A fitted model's guesses for materials that may not exist

- Si<sub>0.64</sub>Al<sub>0.33</sub>Y<sub>0.03</sub>O<sub>x</sub>N<sub>y</sub> glass (N/(N+O) = 0.4): ML-HSE06 (remark: a learned potential made the glass) predicted E<sub>g</sub> including tail states 4.5 eV
- Sb<sub>27</sub>Se<sub>57</sub>Si<sub>6</sub>Te<sub>10</sub> glass: ML-r2SCAN+D3 (remark: a learned potential made the glass) predicted electronic band gap ignoring tail states 1.4 eV
- SiO<sub>2</sub>-Y<sub>2</sub>O<sub>3</sub>-Sc<sub>2</sub>O<sub>3</sub> glass (25.9 mol% Y<sub>2</sub>O<sub>3</sub> and 22.2 mol% Sc<sub>2</sub>O<sub>3</sub>, balance SiO<sub>2</sub>): ML-r²SCAN (remark: a learned potential made the glass) predicted E<sub>g</sub> including tail states 4.4 eV
- Al<sub>0.58</sub>Si<sub>0.22</sub>Y<sub>0.2</sub>O<sub>x</sub>N<sub>y</sub> glass (N/(N+O) = 0.2): ML-r²SCAN (remark: a learned potential made the glass) predicted E<sub>g</sub> including tail states 3.5 eV